These calculated values have been blurred a little, so none is exact

Task: estimate the approximate HSE06 result for a nearest-neighbor pair of a N_Si substitution and Bi at a Si site in diamond cubic Si in Fd-3m.
Answer: binding energy when E_F lies at the valence band's top 0.47 eV

Task: estimate the approximate HSE06 result for the F_i-F_i pair in 4H-SiC.
Answer: binding energy for all-neutral constituents 3.73 eV

Q: What does approximate HSE06 give for the 1NN complex of Mo at a site normally held by In with a single Zn atom replacing In in bixbyite In2O3?
A: The energy gain upon Mo_In(+3) + Zn_In(-1) → Mo_In–Zn_In(+2) is 1.67 eV.

Q: What does approximate HSE06 give for one H atom in an interstitial position and a single Si atom replacing Ga side by side in zinc-blende GaAs?
A: The pair binding energy for a Fermi level at mid-gap is 0.94 eV.

Task: estimate the approximate HSE06 result for boron replacing a gallium atom paired with substitutional scandium on the gallium sublattice in wurtzite GaN.
Answer: binding energy (positive if they attract) (between neutral defects) 0.05 eV

Q: What does approximate HSE06 give for a complex of La substituting for Al and the O vacancy in α-Al2O3?
A: The pair binding energy (La_Al(0) + v_O(+1) → La_Al–v_O(+1)) is 1.92 eV.

Q: What does approximate HSE06 give for the Ga-on-Al substitution and Ti substituting for Al side by side in w-AlN?
A: The binding energy for Ga_Al(0) + Ti_Al(+1) → Ga_Al–Ti_Al(+1) is -0.48 eV.

Task: estimate the approximate HSE06 result for the P_Si substitutional defect paired with Si at a site normally held by N at nearest-neighbour distance in β-Si3N4 (remark: P_Si–Si_N(+2) can rearrange into a lower defect; the host may rearrange around P_Si–Si_N(+2); P_Si–Si_N can rearrange into a lower defect).
Answer: binding energy (attraction positive) for P_Si(+1) + Si_N(+1) → P_Si–Si_N(+2) 0.45 eV

Task: estimate the approximate HSE06 result for the Sc_Hf-Sr_Hf complex in monoclinic HfO2 (remark: the host may rearrange around Sc_Hf–Sr_Hf(0); the host may rearrange around Sr_Hf(0)).
Answer: E_B (neutral) 0.88 eV

Task: estimate the approximate HSE06 result for Ti on the Hf sublattice in the first coordination shell of an extra H atom between lattice sites in zircon-type HfSiO4.
Answer: binding energy (positive if they attract) (Ti_Hf(-2) + H_i(-1) → Ti_Hf–H_i(-3)) -0.48 eV

Task: estimate the approximate HSE06 result for Mg substituting for Hf beside La replacing a Zr atom in HfZrO4 in Pc (an ordered alloy) (remark: the host may rearrange around La_Zr–Mg_Hf(0); the host may rearrange around Mg_Hf(0)).
Answer: binding energy, neutral complex from neutral partners 1.8 eV

Task: estimate the approximate HSE06 result for a complex of a Cu atom occupying a Zn site and Na at a Zn site in wurtzite ZnO (remark: a level of Na_Zn may be missing).
Answer: E_B (neutral) 1.14 eV

Q: What does approximate HSE06 give for C on Ge's site next to interstitial Li in diamond-cubic Ge in Fd-3m?
A: The charge-conserving binding energy for C_Ge(0) + Li_i(+1) → C_Ge–Li_i(+1) is 0.16 eV.

Q: What does approximate HSE06 give for F on the O sublattice as a nearest neighbour of F occupying one O site in m-ZrO2?
A: The binding energy (positive if they attract) (between neutral defects) is -0.27 eV.

Q: What does approximate HSE06 give for the N_O-N_O pair in cassiterite (SnO2)?
A: The binding energy (positive if they attract) (N_O(0) + N_O(+2) → N_O–N_O(+2)) is 2.26 eV.

Q: What does approximate HSE06 give for Al on Ga's site next to In on Ga's site in β-Ga2O3?
A: The pair binding energy at total charge 0 is 0.23 eV.

Q: What does approximate HSE06 give for Al at a site normally held by C paired with a single H interstitial at nearest-neighbour distance in diamond?
A: The binding energy with the Fermi level at the valence band's top is 1.48 eV.

Q: What does approximate HSE06 give for Zr on the Y site next to a V_Y vacancy in bixbyite Y2O3 (remark: the host may rearrange around Zr_Y–v_Y(+2); the host may rearrange around v_Y(+2); a lower state of v_Y(+2) may be missing)?
A: The complex binding energy with E_F at the host's own trapped hole's level is -0.82 eV.

Q: What does approximate HSE06 give for Cl on S's site next to N on S's site in 2H-WS2 in P63/mmc?
A: The binding energy (positive if they attract) (Fermi level at mid-gap) is 0.89 eV.